1. Zn3CaSrF10 (C2/m, monoclinic): ML-r²SCAN hole mass 4.3 m0
2. Cd7Na2Ge2As8 (P4_2/nmc, tetragonal): ML-r2SCAN+rVV10 predicted band gap Eg 0.00 eV
3. Ti3CSb (Imma, orthorhombic): ML-r²SCAN predicted band gap Eg 0.00 eV
4. ferroelectric orthorhombic HfO2(210) with a RuP2(010) overlayer: ML-r2SCAN+rVV10 (remark: this method failed a lab check) interface separation energy 1.15 J/m2
5. PbSe2O3 (Pbca, orthorhombic): ML-r2SCAN+rVV10 hole mass 2.51 m0
6. UMnLi2Se4 (P2/m, monoclinic): ML-r²SCAN ε∞ (r2SCAN) 7.55
7. RuFe2Ta3 (P4/mmm, tetragonal), (101) surface plane: ML-r²SCAN vacuum work function 4.06 eV
8. a-Lu2O3: ML-r2SCAN+rVV10 (remark: a learned potential made the glass) modulus of elasticity in tension 120 GPa
9. Ir (Fm-3m, cubic), dilute Ru impurity: ML-r²SCAN solution energy E_sol (elemental solute reference) -0.16 eV
10. GaCaSrSiGeN5 (C2/c, monoclinic), (10-1) surface plane: ML-r²SCAN ionisation energy 3.98 eV
11. PdSc15Ge32 (Cm, monoclinic), (010) surface plane: ML-r²SCAN vacuum work function 4.19 eV
12. ordered Mg0.25Hg0.75S (P-43m, cubic), tin dopant on a sulfur site: ML-r2SCAN+rVV10 with HSE06 band edges (remark: further charges may be stable) (0/+1) level relative to the valence band maximum 1.18 eV
13. AlTmSrO4 (I4mm, tetragonal): ML-r²SCAN bulk modulus K 179 GPa
14. Ca3Pd7P2 (Cmmm): ML-r²SCAN predicted band gap Eg 0.00 eV
15. RhRu5Hf6 (Immm, orthorhombic): ML-r²SCAN predicted band gap Eg 0.00 eV
16. YSm3O6 (R-3, rhombohedral): ML-r2SCAN, quasi-harmonic to first order direction-averaged linear expansion coefficient αL(300 K) computed with the r2SCAN functional 6.4 ppm/K
17. Hf7Ge2N10 (P-3m1, trigonal): ML-r²SCAN bulk modulus K 130 GPa
18. Ta2ZnN4 (Fd-3m, cubic), (111) surface plane, from the bulk band edges: ML-r²SCAN ionisation energy 3.60 eV
19. film of TiPt on HfO2: ML-r²SCAN (remark: a learned potential made the glass; this method failed a lab check) effective metal work function 3.78 eV
20. VRb2PH4Cl16 (P-1, triclinic): ML-r2SCAN+rVV10 hole mass 9.6 m0
21. Pb(IF3)2Cl2 (C2/m): ML-HSE06 predicted band gap Eg 3.41 eV
22. InP/Zn0.4375Cd0.5625S0.4375Se0.5625 heterojunction (substrate: InP(001)): ML-HSE06+SOC (remark: this method failed a lab check) valence band discontinuity ΔEv (positive if higher in the first layer) 0.52 eV
23. Ti16OCr15 (Fmm2, orthorhombic): ML-r²SCAN predicted band gap Eg 0.00 eV
24. ordered Ba0.5Sr0.5Sc4Os3Ga (P4mm, tetragonal): ML-r²SCAN predicted band gap Eg 0.00 eV
25. WB on InGaP2(110): ML-r2SCAN with HSE06 band edges (remark: this method failed a lab check) Schottky barrier to the conduction band 0.69 eV
26. C12H17ClO3 (P-1, triclinic): ML-r2SCAN+rVV10 ΔHf -0.26 eV atom⁻¹
27. a-Ga2O3-WO3-Al2O3 (38.7 mol% WO3 and 12.1 mol% Al2O3, balance Ga2O3): ML-r²SCAN (remark: a learned potential made the glass) static dielectric constant ε0 9.6
28. Si1−xGex (x = 0.21875)/Si heterojunction (substrate: Si0.34375Ge0.65625(001)): ML-HSE06+SOC (remark: this method failed a lab check) valence band discontinuity ΔEv (positive if higher in the first layer) 0.10 eV
29. RbCsP3 (Fmmm, orthorhombic), one rubidium and one phosphorus atom with their lattice sites swapped, charge: 0: ML-r²SCAN energy cost of swapping two nearby atoms 3.02 eV
30. Ba5Sb4(001) grown on CuGaSe2(110): ML-r2SCAN+rVV10 with HSE06 band edges valence band discontinuity ΔEv (positive if higher in the film) 0.88 eV
31. a-Ta2O5-In2O3-Nb2O5 (30 mol% In2O3 and 17 mol% Nb2O5, balance Ta2O5): ML-r2SCAN with HSE06's shift (remark: a learned potential made the glass; this method failed a lab check) predicted Tauc bandgap Eg 4.38 eV
32. Zn4Ni (I4/m): ML-r²SCAN bulk modulus K 118 GPa